ML estimates for known or invented materials:

compound	symmetry	functional	birefringence at a wavelength of 589 nm
Ba4CoTaO8	Cmmm, No. 65	ML-r²SCAN+U shifted to the HSE06 gap	0.054
BeZnSi2As4	I-4, No. 82	ML-r²SCAN shifted to the HSE06 gap	0.029
Te6BrCl7	P1	ML-r²SCAN+rVV10 shifted to the HSE06 gap	0.92
Tl6Cr3As2Pd6S18	C2/c	ML-r²SCAN shifted to the HSE06 gap	0.28
C22H12F8N6NiSe2	P-1, No. 2	ML-r²SCAN+rVV10 shifted to the HSE06 gap	0.62
Ba2ScAgF8	Pcca, No. 54	ML-r²SCAN shifted to the HSE06 gap	0.0129
LiCrZrS4	P2/m, No. 10	ML-r²SCAN shifted to the HSE06 gap	0.86
NpOBr	P4/nmm, No. 129	ML-r²SCAN+rVV10 shifted to the HSE06 gap	0.167
Rb2VCl5	Cm, No. 8	ML-r²SCAN+U+rVV10 shifted to the HSE06 gap	0.054
C9H7I2Mo	P-1	ML-r²SCAN+rVV10 shifted to the HSE06 gap	0.36
Ge2As2S7	Pna2_1, No. 33	ML-r²SCAN shifted to the HSE06 gap	0.143
Ca6FeCoO8	P4/mmm, No. 123	ML-r²SCAN+U shifted to the HSE06 gap	0.057
C10H10N4	P-1, No. 2	ML-r²SCAN+rVV10 shifted to the HSE06 gap	0.59
TlCdBrF2	P-4m2	ML-r²SCAN+rVV10 shifted to the HSE06 gap	0.053
AgDy3(Se2O5)3(SeO3)2	P-62c, No. 190	ML-r²SCAN shifted to the HSE06 gap	0.050
Cr3O4	I4_1/amd, No. 141	ML-r²SCAN shifted to the HSE06 gap	0.103